Neural-network predictions for possibly hypothetical materials (not calculations).

Q: What does ML-r2SCAN+rVV10 give for La2AlTi (space group Cmcm)?
A: The energy of formation is -0.1 eV per atom.

Task: estimate the ML-r2SCAN result for a neutral oxygen monovacancy in TiO2 (titania) (space group Pa-3, No. 205) (O-rich chemical potentials).
Answer: defect formation energy 4.7 eV